# Learned estimates of DFT results for possibly hypothetical materials

With ML-r2SCAN, we obtain for the (20$\bar{2}$5) surface of Au$_{15}$Tm$_{3}$Er$_{2}$ [R3m] a work function of 4.28 eV.
With ML-r2SCAN, we obtain for the (130) surface of Zn$_{2}$Pd$_{3}$Mg$_{3}$ [Pbam] a work function of 4.07 eV.